Q: What does ML-r2SCAN+rVV10 with HSE06 band edges give for the point defect K_Ba in Ba2BiMgSb (No. 36) (under the most favorable growth conditions for the defect) (remark: further charges may be stable)?
A: The midgap formation energy is 0.5 eV.

Q: What does ML-DFT (r2SCAN) give for CuS2Sr (No. 129)?
A: The formation energy per atom is -1.3 eV atom⁻¹.